These calculated values have been blurred a little, so none is exact.

For reference, the approximate r²SCAN+rVV10 with HSE06 band edges band offset VBM(bottom layer) − VBM(top layer) for BiOCl/PdS₂ bilayer (remark: this method failed a lab check: barrier for holes) is about 2.14 eV.
Applied to C-vacancy-assisted migration of C-site Ga in diamond-cubic C (-2 charge state, unpaired electrons: 1) (remark: r2SCAN's barrier changed by -0.39 eV from the smaller supercell to the larger, so it may not be converged in the cell's size), approximate r2SCAN gives the E_mig for 3D diffusion as about 8.5 eV.
The value we adopt for the approximate r²SCAN (Ansatz, on a learned potential's structure, mesh ang: 32) mean segregation energy ΔE_seg per point defect of the O-doped Mo Σ3(110) twist GB (interstitial site 1) is -1.9 eV.
Property: E_seg (from bulk Si); system: S substituting for Ge or Si at the Si₀.₇₅Ge₀.₂₅/Si(001) heterointerface (areal density 1.69 × 10¹⁴ cm⁻²) (remark: the alloy is an ordered stand-in); approximate r2SCAN value: -0.07 eV.
This section concerns the Ag_Zn-S_O associate in wurtzite OZn (P6₃mc, hexagonal), whose relative energy of the most stable configuration found at 4.57 Å separation (q = -1, closest pair set to zero) in approximate r2SCAN is about 0.09 eV.
What does approximate r²SCAN+rVV10 give for the work per unit area to separate the interface into two free surfaces of Fm-3m Al(111) on P-1 In4Sn3O12(001) (remark: this method failed a lab check: work of separation)? 2.76 J m⁻².
With approximate r2SCAN, the relative energy of the most stable configuration found at 3.96 Å separation (q = -1, closest pair set to zero) for Ca on Zr's site next to F on O's site in monoclinic ZrO2 (P21/c) is 0.62 eV.
Next is a-Ti₀.₃₃Si₀.₆₇/Si interface model 1 with As_Si in plane 3 (site 1, 4 Si in the first shell), where approximate r²SCAN (VASP, relaxed) puts the ΔSBH for electrons at about -0.50 eV.
Property: migration barrier along [0 1 0]; system: Mo migration by the interstitial mechanism in Al2O3 (C2/m, θ-phase, charge +2, unpaired electrons: 2); approximate HSE06 value: 0.94 eV.
Approximate r2SCAN migration barrier in the (1 0 0) plane for Si interstitial migration in monoclinic O₂Zr (+4 charge state): about 2.3 eV.
The approximate HSE06 result for the pair binding energy (neutral pair from neutral constituents, energy cost of separating the pair) of the O_As-Sn_Ga associate in zinc-blende AsGa is about 1.71 eV.
